Machine-learning estimates, not calculations

Crystal & Theory & Remark & Separation work [J/m2] \\
\hline
cubic YH2(111) deposited on rhombohedral CuRhO2(10-14) & surrogate r2SCAN+rVV10 & this method failed a lab check: work of separation & 3.8 \\